Machine-learning estimates, not calculations

Calculations on the 1NN complex of one Hf atom in place of a host Ga atom with O on the N sublattice in wurtzite GaN in P63mc with ML-predicted HSE06 yield a binding energy of the complex formed via Hf_Ga(+1) + O_N(+1) + 2 e⁻ → Hf_Ga–O_N(0) of -0.25 eV. Calculations on a C interstitial beside a Cl_O substitution in monoclinic ZrO2 in P21/c with surrogate HSE06 yield a charge-conserving binding energy for Cl_O(+1) + C_i(+1) → Cl_O–C_i(+2) of -0.06 eV. With ML-predicted HSE, we obtain for a complex of substitutional vanadium on the germanium site and substitutional aluminum on the silicon site in zinc blende Si0.5Ge0.5 (an ordered alloy) a binding energy E_b (energy released on pairing) for neutral pair from neutral constituents of 1.58 eV. Calculations on Ca at a Ti site next to Zr on the Sr site in tetragonal SrTiO3 in I4/mcm with ML-predicted HSE06 yield a binding energy of the pair in charge state +2 of 0.35 eV.